crystal  space group  method  universal anisotropic index
rhombohedral Cr5Co2GeBiF2  R3m  ML-r²SCAN  1.3
cubic PtMgTe  F-43m  ML-r²SCAN  0.4
tetragonal GaInRh2Sr  P4/nmm  ML-r²SCAN  0.18
triclinic RbC2N7O6  P-1  ML-r²SCAN  1.7